Surrogate-model predictions

ML-estimated r2SCAN+rVV10 predicts that TiO2(110) (P42/mnm) on monoclinic Ta2O5(100) has a separation work of 0.99 J m-2.
ML-estimated r2SCAN+rVV10 gives cubic Ir(110) on TaN(11-20) (P-62m) a separation work of 3.14 J m-2.
ML-estimated r2SCAN+rVV10 gives rutile-type IrO2(110) on rhombohedral Ti8C5(01-12) a separation work of 5.16 J m-2.
ML-estimated r2SCAN+rVV10 gives cubic AcH2(110) on tetragonal AgInS2(101) (remark: this method failed a lab check: work of separation) a separation work of 1.84 J m-2.
ML-estimated r2SCAN+rVV10 predicts that CuZn(110) on VB(101) (CrB structure) (remark: this method has passed no lab check, and failed one on pairs that react) has an ideal work of separation (W_sep) of 3.22 J m-2.
ML-estimated r2SCAN+rVV10 predicts that hexagonal Ti2InN(0001) on anti-ThCr2Si2-type La2BiO2(103) has a separation work of 2.41 J m-2.
ML-estimated r2SCAN+rVV10 predicts that an Ag(001) coating on NiGe(111) (remark: this method has passed no lab check, and failed one on pairs that react) has an ideal work of separation (W_sep) of 1.95 J m-2.
ML-estimated r2SCAN+rVV10 predicts that tetragonal NbAs(001) on hexagonal Cd(10-11) has a separation work of 2.9 J m-2.
ML-estimated r2SCAN+rVV10 predicts that NaCl-type PaN(100) on oP10-CrB4(101) has a separation work of 2.59 J m-2.
ML-estimated r2SCAN+rVV10 predicts that cubic MgPd(111) on cubic HoTl(111) has a separation work of 2.62 J m-2.
ML-estimated r2SCAN+rVV10 predicts that orthorhombic ScSi(010) on tetragonal Ta2Si(211) has a separation work of 3 J m-2.
ML-estimated r2SCAN+rVV10 predicts that Fm-3m SrF2(111) on Fm-3m HfO2(110) has a separation work of 1.33 J m-2.
ML-estimated r2SCAN+rVV10 predicts that cubic ZrIr3(100) on fcc Cu(111) has a separation work of 4.1 J m-2.
ML-estimated r2SCAN+rVV10 gives orthorhombic FeAl3Si2(100) on orthorhombic SiSe2(010) (remark: this method failed a lab check: work of separation) a separation work of 0.35 J m-2.
ML-estimated r2SCAN+rVV10 gives tetragonal PbTiO3(100) on cubic CsF(100) a separation work of 0.59 J m-2.
ML-estimated r2SCAN+rVV10 predicts that hexagonal Nb2GaC(10-10) on rhombohedral BaSiF6(11-20) (remark: this method failed a lab check: work of separation) has a separation work of 0.34 J m-2.
ML-estimated r2SCAN+rVV10 gives cubic Ni3Ge(111) on body-centered cubic Ta(100) a separation work of 4.36 J m-2.
ML-estimated r2SCAN+rVV10 predicts that CsCl-type ErMg(110) on CrSi2-type NbGe2(10-11) has a separation work of 2.77 J m-2.
ML-estimated r2SCAN+rVV10 gives rhombohedral BaTiO3(11-20) on monoclinic Cu2SiSe3(010) a separation work of 1.46 J m-2.
ML-estimated r2SCAN+rVV10 predicts that orthorhombic YGe3(001) on hexagonal NbSe2(0001) has a separation work of 0.84 J m-2.
ML-estimated r2SCAN+rVV10 gives R-3m CdCl2(0001) on Pnnm RuSb2(010) a separation work of 0.26 J m-2.
ML-estimated r2SCAN+rVV10 predicts that tetragonal TaRu(101) on hexagonal Ta4AlC3(0001) has a separation work of 4.86 J m-2.
ML-estimated r2SCAN+rVV10 predicts that face-centered cubic Rh(100) on orthorhombic LaRh(001) has a separation work of 3.81 J m-2.
ML-estimated r2SCAN+rVV10 predicts that cubic Mg2Sn(110) on cubic CdTe(110) has a separation work of 1.12 J m-2.
ML-estimated r2SCAN+rVV10 predicts that P-31m Ta2N(10-10) on P-31m PbSb2O6(10-11) (remark: this method failed a lab check: work of separation) has a separation work of 3.44 J m-2.
ML-estimated r2SCAN+rVV10 gives Fd-3m C(100) on Pbca PdS2(001) a separation work of 2.04 J m-2.
ML-estimated r2SCAN+rVV10 gives cubic CaO(100) on kesterite-type Cu2ZnSnS4(001) a separation work of 0.96 J m-2.
ML-estimated r2SCAN+rVV10 predicts that cubic RuAl(100) on fcc Cu(100) has a separation work of 3.85 J m-2.
ML-estimated r2SCAN+rVV10 gives orthorhombic Cd2GeAs4(001) on monoclinic La2SiO5(100) a separation work of 0.55 J m-2.
ML-estimated r2SCAN+rVV10 predicts that hexagonal Co(10-10) on orthorhombic NiGe(011) has a separation work of 2.87 J m-2.
ML-estimated r2SCAN+rVV10 predicts that ReO3-type UO3(110) on cubic InAs(110) has a separation work of 0.85 J m-2.
ML-estimated r2SCAN+rVV10 predicts that face-centered cubic Al(111) on orthorhombic Pb3O4(100) (remark: this method failed a lab check: work of separation) has a separation work of 3.17 J m-2.